Estimated by a model fitted to DFT

At the ML-predicted r²SCAN+rVV10 level, Pmn21 Cu3AsS4(010) on P-3m1 ZrS2(0001) shows a work of separation of 0.36 J/m². At the ML-predicted r²SCAN+rVV10 level, CuAl(001)/CaHI(001) (remark: this method failed a lab check: work of separation) shows a work of separation of 0.41 J/m². According to ML-predicted r²SCAN+rVV10, P6/mmm YCu5(10-10) on Pmn21 WTe2(001) has a work of separation of 1.31 J/m². At the ML-predicted r²SCAN+rVV10 level, P4/mmm PdHg(101) on Pnma TiSi(110) shows a work of separation of 2.28 J/m².